Estimates for ideal, clean interfaces

Within surrogate r2SCAN+rVV10, a TiGa₃(001)/Cs₂PtCl₆(100) junction (remark: this method failed a lab check: work of separation) is found to have an interfacial work of separation of 0.3 J/m^2.
P42/mnm TaO2(110) on P63/mmc Er(10-10) was studied in surrogate r2SCAN+rVV10, where its interfacial work of separation equals 3.5 J/m^2.
a NbC(100)/Ni₃Se₂(101̄1) junction was studied in surrogate r2SCAN+rVV10, where its interfacial work of separation equals 1.2 J/m^2.
P4/mmm NbIr(100) on I41/amd YSi2(103) was studied in surrogate r2SCAN+rVV10, where its interfacial work of separation equals 4.3 J/m^2.
a MgO(100)/CsCuO(110) junction was studied in surrogate r2SCAN+rVV10, where its interfacial work of separation equals 0.2 J/m^2.
Within surrogate r2SCAN+rVV10, a SrNiF₆(112̄0)/Mg₂Si(111) junction is found to have an interfacial work of separation of 4 J/m^2.
Cmcm TaB(001) on R-3m Bi(01-12) was studied in surrogate r2SCAN+rVV10, where its interfacial work of separation equals 2.2 J/m^2.
a WC(101̄0)/In(001) junction was studied in surrogate r2SCAN+rVV10, where its interfacial work of separation equals 2.1 J/m^2.
Pm-3m ScRh3(100) on Fm-3m Pt(111) was studied in surrogate r2SCAN+rVV10, where its interfacial work of separation equals 4.7 J/m^2.
a NbRh₃(111)/Co₂MnGa(100) junction was studied in surrogate r2SCAN+rVV10, where its interfacial work of separation equals 5 J/m^2.
Fddd TiSi2(001) on C2/m NbAs2(001) was studied in surrogate r2SCAN+rVV10, where its interfacial work of separation equals 3.1 J/m^2.
a LaGa₂(0001)/CuTe(001) junction was studied in surrogate r2SCAN+rVV10, where its interfacial work of separation equals 1.8 J/m^2.
a CoB(210)/Ir₂Si(100) junction was studied in surrogate r2SCAN+rVV10, where its interfacial work of separation equals 4.4 J/m^2.
a Ti₅Si₃(0001)/SrSn₂As₂(0001) junction was studied in surrogate r2SCAN+rVV10, where its interfacial work of separation equals 2 J/m^2.
Within surrogate r2SCAN+rVV10, a WN(101̄0)/AlB₂(101̄1) junction is found to have an interfacial work of separation of 2.2 J/m^2.
Within surrogate r2SCAN+rVV10, a CoB(001)/SrCaSi(101) junction (remark: this method failed a lab check: work of separation) is found to have an interfacial work of separation of 2.6 J/m^2.
a PtP₂(100)/MgMoN₂(101̄2) junction was studied in surrogate r2SCAN+rVV10, where its interfacial work of separation equals 2.1 J/m^2.
a ZrB₁₂(111)/Mo₂C(010) junction was studied in surrogate r2SCAN+rVV10, where its interfacial work of separation equals 5.3 J/m^2.
Within surrogate r2SCAN+rVV10, a TbAs(100)/PdP₂O₆(010) junction (remark: this method failed a lab check: work of separation) is found to have an interfacial work of separation of 1 J/m^2.
a Rh(111)/TlBiTe₂(0001) junction was studied in surrogate r2SCAN+rVV10 (remark: this method failed a lab check: work of separation), where its interfacial work of separation equals 1 J/m^2.
a Ti₃AlC(100)/NbGe₂(101̄0) junction was studied in surrogate r2SCAN+rVV10, where its interfacial work of separation equals 3.1 J/m^2.
Pm-3m TbZn(110) on I4/mmm Li2CN2(101) was studied in surrogate r2SCAN+rVV10 (remark: this method failed a lab check: work of separation), where its interfacial work of separation equals 0.8 J/m^2.
a TaNi₃(001)/HfSi(210) junction was studied in surrogate r2SCAN+rVV10, where its interfacial work of separation equals 3.7 J/m^2.
Within surrogate r2SCAN+rVV10, a Li₂O(111)/SrGa₂Te₄(010) junction is found to have an interfacial work of separation of 0.4 J/m^2.
Cmcm Pd3Te2(010) on Fm-3m Ca(100) was studied in surrogate r2SCAN+rVV10, where its interfacial work of separation equals 2.7 J/m^2.
a Bi₂TeO₆(010)/cubic PbTiO₃(100) junction was studied in surrogate r2SCAN+rVV10, where its interfacial work of separation equals 1.7 J/m^2.
Within surrogate r2SCAN+rVV10, a Cr(100)/Bi₂O₂Te(103) junction (remark: this method failed a lab check: work of separation) is found to have an interfacial work of separation of 2.2 J/m^2.